{"compound": "amorphous HfO₂ with a largely disordered ZnPt overlayer, with 4.5 interfacial O atoms per nm²", "method": "ML-r2SCAN", "remark": "a learned potential made the glass", "W_sep (unrelaxed) [J/m²]": 3.30}
{"compound": "LaRh3 on O-terminated diamond(111)", "method": "ML-r2SCAN with HSE06 band edges", "remark": "this method failed a lab check", "Schottky barrier height for electrons [eV]": 4.25}